{"formula": "Co1 Hf1 Mo4 Ru3 Zr9", "sg": "P6_3mc", "xc": "ML-r2SCAN", "plasma frequency ωp [eV]": 2.85}
{"formula": "Co1 Fe3", "sg": "P4/nmm", "xc": "ML-r2SCAN", "plasma frequency ωp [eV]": 6.16}